Approximate values from a learned model (not simulated directly)

At the ML-r²SCAN+rVV10 and PBEsol+U level, Ag3Ga3Mn2MgTe9 (R-3) shows a low-frequency dielectric constant of 12.5.

According to ML-r2SCAN meta-GGA, Be2SiO4 (I-42m) has a low-frequency dielectric constant of 5.94.

At the ML-r²SCAN and r²SCAN+rVV10 level, CoSi2PS5 (Cm) shows a low-frequency dielectric constant of 8.3.

At the ML-r²SCANh level, Ba3Hf2O7 (I4/mmm) shows a low-frequency dielectric constant of 28.9.

At the ML-r2SCAN meta-GGA level, neodymium triperchlorate (P63/m) shows a low-frequency dielectric constant of 6.31.

According to ML-r²SCAN+rVV10, germanium disulphide (P1) has a low-frequency dielectric constant of 7.5.

According to ML-r2SCAN meta-GGA, CrGaMgO4 (Imma) has a low-frequency dielectric constant of 9.2.

At the ML-r²SCAN+U, with HSE06's ε∞ level, Cr3Al4MgBO13 (P-1) shows a low-frequency dielectric constant of 9.4.

According to ML-r²SCAN+U and HSE06, V9Li4C2O18 (P-1) has a low-frequency dielectric constant of 17.7.

At the ML-r2SCAN meta-GGA level, ZnCl2 (Cmmm) shows a low-frequency dielectric constant of 6.7.

At the ML-r²SCAN+U and HSE06 level, double perovskite CrFeLa2O6 (P21/c) shows a low-frequency dielectric constant of 26.6.

At the ML-r2SCAN meta-GGA level, magnesium metaphosphate (C2/c) shows a low-frequency dielectric constant of 5.38.

According to ML-r²SCANh, MgSiAsP (I212121) has a low-frequency dielectric constant of 10.1.

According to ML-r²SCAN+U and HSE06, MnLi5F8 (Cmmm) has a low-frequency dielectric constant of 7.8.

At the ML-r²SCAN+U and HSE06 level, Ni4Mg3CaF16 (P3) shows a low-frequency dielectric constant of 6.35.

At the ML-HSE06 hybrid DFT level, Lu2K2Se3O (R-3m) shows a low-frequency dielectric constant of 11.7.

At the ML-r²SCANh level, Sn2Ga6Al3B3O20 (I4/m) shows a low-frequency dielectric constant of 15.0.

According to ML-r²SCAN+U, with PBEsol+U's ε∞, Mn13Fe11O32 (P-1) has a low-frequency dielectric constant of 19.1.

According to ML-r²SCAN and r²SCAN+rVV10, CaKPSe4 (P21/m) has a low-frequency dielectric constant of 8.8.

At the ML-r2SCAN meta-GGA level, Co5Ta4Sb5 (I-4) shows a low-frequency dielectric constant of 26.9.

At the ML-r2SCAN meta-GGA level, MoBa2O5 (P-3) shows a low-frequency dielectric constant of 18.3.

According to ML-HSE06+D3, ZrHf3Se6S2 (C222) has a low-frequency dielectric constant of 21.1.

At the ML-r²SCAN+U and HSE06 level, manganese metatitanate-II shows a low-frequency dielectric constant of 29.9.

At the ML-PBE0 level, PdAg3YO4 (P-1) shows a low-frequency dielectric constant of 12.1.

At the ML-r2SCAN meta-GGA level, Bi3In5Se12 (C2/m) shows a low-frequency dielectric constant of 46.1.

According to ML-r²SCAN+rVV10, with HSE06's ε∞, InSi2Se5 (P1) has a low-frequency dielectric constant of 10.4.

At the ML-r²SCANh level, InZnAsSe (R3m) shows a low-frequency dielectric constant of 11.8.

According to ML-r2SCAN meta-GGA, ScSrBO4 (I4mm) has a low-frequency dielectric constant of 21.2.

At the ML-r²SCAN+rVV10 level, CsSb2Br7 (Fmm2) shows a low-frequency dielectric constant of 14.9.

According to ML-r2SCAN meta-GGA, BaS2V2O8 (P-3) has a low-frequency dielectric constant of 8.4.

According to ML-r2SCAN meta-GGA, WTaAlO7 (P-1) has a low-frequency dielectric constant of 20.8.

At the ML-r²SCANh level, AcNbVBiO8 (R3m) shows a low-frequency dielectric constant of 36.7.